Estimated by a model fitted to DFT

tetragonal W2B(211) grown on monoclinic CoGe(001); estimated r2SCAN+rVV10; work of separation: 4.57 J/m²
cubic PdSb2(111) grown on tetragonal In(101); estimated r2SCAN+rVV10; work of separation: 2.02 J/m²
hexagonal TiB2(0001) grown on cubic LiCl(100); estimated r2SCAN+rVV10 (remark: this method failed a lab check: work of separation); work of separation: 0.88 J/m²
Pm-3m LaCd(110) on P-1 Mg2V2O7(001); estimated r2SCAN+rVV10 (remark: this method failed a lab check: work of separation); work of separation: 1.66 J/m²
cubic TmNiSb(100) grown on tetragonal PrOI(001); estimated r2SCAN+rVV10; work of separation: 0.52 J/m²
cubic HoS(100) grown on cubic MgAu(100); estimated r2SCAN+rVV10; work of separation: 1.43 J/m²
I-42m Cu2CdSnTe4(001) on Pna21 ZnCl2(010); estimated r2SCAN+rVV10; work of separation: 0.53 J/m²
I4/mmm Bi2O2Se(103) on I4/mmm KrF2(112); estimated r2SCAN+rVV10; work of separation: 1.36 J/m²
cubic SiC2N4(100) grown on tetragonal Sr4As2O(001); estimated r2SCAN+rVV10; work of separation: 0.69 J/m²
Ag(111) on ZnWO4(010) (wolframite structure); estimated r2SCAN+rVV10 (remark: this method failed a lab check: a work of adhesion's change between two substrates); work of separation: 0.62 J/m²
NbSi2(11−21) (C40 structure) covered by Ga(010); estimated r2SCAN+rVV10 (remark: this method has passed no lab check, and failed one on pairs that react); work of separation: 2.29 J/m²
orthorhombic SrZrO3(001) grown on cubic Li2AgSb(110); estimated r2SCAN+rVV10; work of separation: 0.97 J/m²
LaInO3(100) (orthorhombic perovskite structure) covered by Pt(111); estimated r2SCAN+rVV10 (remark: this method failed a lab check: a work of adhesion's change between two substrates); work of separation: 1.76 J/m²
Pd(111) on InTaO4(010) (wolframite structure); estimated r2SCAN+rVV10 (remark: this method failed a lab check: a work of adhesion's change between two substrates); work of separation: 1.42 J/m²
R-3m KLaO2(0001) on C2/c GdNbO4(22-1); estimated r2SCAN+rVV10; work of separation: 0.54 J/m²
rhombohedral PtCoO2(01-12) grown on hexagonal V2GaC(0001); estimated r2SCAN+rVV10; work of separation: 4.68 J/m²
SiC(10−10) (4H structure) covered by Ca(111); estimated r2SCAN+rVV10 (remark: this method failed its lab check); work of separation: 2.84 J/m²
tetragonal In(110) grown on monoclinic AlNbO4(001); estimated r2SCAN+rVV10 (remark: this method failed a lab check: work of separation); work of separation: 0.32 J/m²
rhombohedral KPrO2(10-14) grown on tetragonal SrZnF4(112); estimated r2SCAN+rVV10; work of separation: 0.98 J/m²
cubic ThTe(110) grown on tetragonal ZnSnP2(110); estimated r2SCAN+rVV10 (remark: this method failed a lab check: work of separation); work of separation: 1.84 J/m²
monoclinic LaTaO4(100) grown on hexagonal ZnO(11-20); estimated r2SCAN+rVV10; work of separation: 1.05 J/m²
hexagonal NbAu2(10-10) grown on trigonal Ni2In3(01-11); estimated r2SCAN+rVV10; work of separation: 3.15 J/m²
cubic Nb3Au(100) grown on cubic PtP2(100); estimated r2SCAN+rVV10 (remark: this method failed a lab check: work of separation); work of separation: 3.27 J/m²
F-43m CuI(100) on F-43m SiC(100); estimated r2SCAN+rVV10; work of separation: 1.63 J/m²
BaF2(110) (fluorite structure) covered by La(001); estimated r2SCAN+rVV10 (remark: this method failed a lab check: a work of adhesion's change between two substrates); work of separation: 0.67 J/m²
orthorhombic PtSi(011) grown on hexagonal Ti3AlC2(0001); estimated r2SCAN+rVV10; work of separation: 4.02 J/m²
hexagonal MoP(10-11) grown on hexagonal Hf(0001); estimated r2SCAN+rVV10; work of separation: 4.69 J/m²
orthorhombic SrSn(001) grown on tetragonal CdSnP2(110); estimated r2SCAN+rVV10 (remark: this method failed a lab check: work of separation); work of separation: 1.02 J/m²
TiAl(101) on TiSi(210) (FeB structure); estimated r2SCAN+rVV10 (remark: this method has passed no lab check, and failed one on pairs that react); work of separation: 3.04 J/m²
orthorhombic Pd3S(110) grown on cubic CdF2(110); estimated r2SCAN+rVV10 (remark: this method failed a lab check: work of separation); work of separation: 0.86 J/m²
hexagonal Hf5Si3(10-10) grown on cubic TbAs(100); estimated r2SCAN+rVV10; work of separation: 2.36 J/m²
cubic CoSi(110) grown on cubic YRh2(110); estimated r2SCAN+rVV10; work of separation: 3.89 J/m²